Nb6SnC [R-3, no. 148] by ML-DFT (r2SCAN) → lowest plasma frequency 2.67 eV
P-6m2 NbN(10-10) on I4/mcm Ba3SiO5(001) by ML-r2SCAN+rVV10 with HSE06 band edges (remark: this method failed a lab check) → hole barrier 1.58 eV